These calculated values have been blurred a little, so none is exact

Q: What does approximate HSE06 give for a complex of N on the P site and a vacant Ga site in zinc-blende GaP (remark: N_P–v_Ga can rearrange into a lower defect)?
A: The transition level above valence band (-2/-3) is 1.46 eV.

Q: What does approximate HSE06 give for Ge on Ga's site next to Zr on Ga's site in β-Ga2O3?
A: The neutral-state association energy is -0.63 eV.

Task: estimate the approximate HSE06 result for interstitially diffusing Co [+1] in MgO (rock-salt, unpaired electrons: 2).
Answer: kinetic barrier to long-range diffusion (in all three dimensions) 0.24 eV

Task: estimate the approximate HSE06 result for the nearest-neighbour configuration of substitutional F on the O site and H at an interstitial site in hafnon (HfSiO4).
Answer: pair binding energy at total charge 0 0.92 eV